Ni3Li8BaGe4 (No. 216)
functional: ML-r2SCAN+rVV10
predicted band gap: 0.00 eV

GaLiTe2 (No. 122), Te_Ga center
functional: ML-HSE06
remark: further charges may be stable
transition level above valence band (+1/0): 0.86 eV

VPt3 on GaN(10-10)
functional: ML-r2SCAN
interface energy: 1.49 J/m²

amorphous Ti54Al35Ta11 oxide
functional: ML-r2SCAN+rVV10
remark: a learned potential made the glass
Young's modulus: 132 GPa

SnTm2S5 (010) (No. 44)
functional: ML-r2SCAN
remark: 4f levels left out
ionization potential: 6.89 eV

film of cubic RbI(100) on cubic Tl2PtCl6(110)
functional: ML-r2SCAN+rVV10 with HSE06 band edges
valence offset (film less substrate): 1.29 eV

interface of In0.1875Al0.125Ga0.6875As0.375P0.625 with In0.25Ga0.75As0.0625P0.9375, (110) orientation, at the in-plane lattice constant of GaAs
functional: ML-HSE06+SOC
remark: this method failed a lab check
hole barrier from the first layer into the second: 0.07 eV

Ir7GaTa4Sc3Zr (No. 200)
functional: ML-r2SCAN
bulk modulus: 222 GPa